Values estimated by a neural network for possibly hypothetical materials:

At the ML-r²SCAN+rVV10 level, a (1 0 2) slab of EuLaO3 (europium lanthanum oxide) (space group P2_1/c) shows an IP of 4.3 eV.